Compound	Symmetry	Method	Result
C5Na6BiClN2O4	P-1	ML-r2SCAN+rVV10	hole effective mass 6.0 m_e
Ra(VO)2(HSeO3)2(SeO3)2	P2_1/c	ML-r2SCAN+U	hole effective mass 10.6 m_e
SrTc2O8	C2/m	ML-r2SCAN	hole effective mass 5.4 m_e
Y4AlSbS9	Aea2	ML-r2SCAN, averaged at 300 K, over all directions	mean hole effective mass m_h* 4.0 m_e